Estimates from a network trained on simulations (not simulated directly).

According to ML-HSE06, AgNbF6 in #132 has an estimated minimum direct band gap of 4.9 eV.

According to ML-r2SCAN, SbSeO5 in P1 has a cohesive energy with SOC of 3.6 eV atom⁻¹.